Estimated by a model fitted to DFT

Q: What does ML-estimated HSE give for K_Hf–Mg_Hf in baddeleyite-type HfO2?
A: The binding energy of the complex (> 0 is attractive) for neutral pair from neutral constituents is 1.7 eV.

Q: What does estimated HSE give for Ca_Zr–Te_O in m-ZrO2?
A: The binding energy of the complex (> 0 is attractive) for Fermi level at the host's own trapped hole's level is 2.02 eV.

Q: What does ML-estimated HSE give for Na_In–V_O in cubic In2O3 (remark: shallow levels aren't counted)?
A: The E(+1/+2) - E_VBM is 0.21 eV.

Task: estimate the ML-estimated HSE result for Ge_Al–H_i in theta-Al2O3 [C2/m] (remark: shallow levels aren't counted).
Answer: E(0/+2) - E_VBM 3.43 eV